Estimates from a network trained on simulations for materials that may not exist (not first-principles results):

compound & space group & method & ε$_s$ \\
\hline
Zr(SeO3)2 & R-3 & ML-r2SCAN and r2SCAN+rVV10 & 11.6 \\
Sr$_2$VO$_3$(PO$_4$) & Cm, monoclinic & ML-DFT (r2SCAN) & 7.4 \\